At the ML-r2SCAN+D3 level, amorphous Ge11Se89 (remark: a learned potential made the glass) shows a formation energy of 0.0 eV/atom.
At the ML-r2SCAN+D3 level, amorphous Sb27As9Ga7Se57 (remark: a learned potential made the glass) shows a formation energy of -0.2 eV/atom.
At the ML-r2SCAN+D3 level, non-crystalline Se0.52Ge0.34Si0.08Ga0.06 (remark: a learned potential made the glass) shows a formation energy of -0.2 eV/atom.
According to ML-r2SCAN+D3, non-crystalline Te0.56Ga0.44 (remark: a learned potential made the glass) has a formation energy of -0.3 eV/atom.
At the ML-r²SCAN level, non-crystalline Al0.72Si0.21Ti0.07O1.64 (remark: a learned potential made the glass) shows a formation energy of -3.1 eV/atom.
At the ML-r²SCAN level, non-crystalline silicon titanium magnesium aluminum oxynitride (Si0.66Ti0.17Mg0.12Al0.05O1.281N0.383) (remark: a learned potential made the glass) shows a formation energy of -2.5 eV/atom.
According to ML-r2SCAN+D3, non-crystalline antimony-tellurium-sulfur (10 at.% Sb, 70 at.% Te and 20 at.% S) (remark: a learned potential made the glass) has a formation energy of 0.1 eV/atom.
At the ML-r2SCAN+D3 level, non-crystalline As0.42S0.27Sb0.2Se0.11 (remark: a learned potential made the glass) shows a formation energy of 0.0 eV/atom.
At the ML-r²SCAN level, amorphous Sb64Sr26Mg10 oxide (remark: a learned potential made the glass) shows a formation energy of -2.2 eV/atom.
At the ML-r²SCAN level, amorphous As66Al22Ta12 oxynitride with 22% N (remark: a learned potential made the glass) shows a formation energy of -1.9 eV/atom.
At the ML-r2SCAN+D3 level, non-crystalline S0.71Sb0.22Se0.07 (remark: a learned potential made the glass) shows a formation energy of 0.0 eV/atom.
At the ML-r²SCAN level, non-crystalline silicon tantalum scandium yttrium oxynitride (Si0.43Ta0.4Sc0.11Y0.06O1.287N0.552) (remark: a learned potential made the glass) shows a formation energy of -2.4 eV/atom.
According to ML-r²SCAN, amorphous Si56Al33Y11 oxide (remark: a learned potential made the glass) has a formation energy of -3.1 eV/atom.
According to ML-r²SCAN, non-crystalline silicon tantalum yttrium oxynitride (Si0.73Ta0.19Y0.08O1.159N0.597) (remark: a learned potential made the glass) has a formation energy of -2.2 eV/atom.
According to ML-r²SCAN, amorphous Sb55Sc25Ta20 oxynitride with 21% N (remark: a learned potential made the glass) has a formation energy of -2.0 eV/atom.
According to ML-r²SCAN, non-crystalline Si0.47Y0.43La0.1O1.73 (remark: a learned potential made the glass) has a formation energy of -3.4 eV/atom.
At the ML-r²SCAN level, non-crystalline silicon scandium oxynitride (Si0.96Sc0.04O1.367N0.408) (remark: a learned potential made the glass) shows a formation energy of -2.4 eV/atom.
At the ML-r²SCAN level, non-crystalline Mg0.52Al0.29Ti0.13Si0.06O1.33 (remark: a learned potential made the glass) shows a formation energy of -3.0 eV/atom.
According to ML-r2SCAN+D3, non-crystalline Ge0.62Si0.38 (remark: a learned potential made the glass) has a formation energy of -0.3 eV/atom.
At the ML-r²SCAN level, amorphous Ge76Y24 oxynitride with 13% N (remark: a learned potential made the glass) shows a formation energy of -2.2 eV/atom.
According to ML-r2SCAN+D3, non-crystalline Sb0.62Si0.18Ge0.13Se0.07 (remark: a learned potential made the glass) has a formation energy of 0.0 eV/atom.
At the ML-r²SCAN level, non-crystalline Si0.59La0.36Ta0.05O1.85 (remark: a learned potential made the glass) shows a formation energy of -3.2 eV/atom.
According to ML-r2SCAN+D3, non-crystalline Te0.64Sb0.11As0.1Se0.09Ge0.06 (remark: a learned potential made the glass) has a formation energy of 0.0 eV/atom.
At the ML-r²SCAN level, non-crystalline Mg0.41Al0.41Si0.18O1.39 (remark: a learned potential made the glass) shows a formation energy of -3.0 eV/atom.